A fitted model's guesses (not first-principles results):

According to ML-DFT-r2SCAN, Cs2Co3BeAs4 (P2_1) has a Young's modulus of 55 GPa.
At the ML-DFT-r2SCAN level, MgPt2Al2 (Pmmn) shows a states at Fermi level of 0.377 per eV per atom.
According to ML-r2SCAN+rVV10, Tc2SbF8 (C2/m) has an interband ε2 (1.25 eV) of 0.65.
At the ML-r2SCAN + SOC level, SrZrGe2O7 (P2_1/c) shows a valence spin splitting coefficient α of 0.0000 eV Å.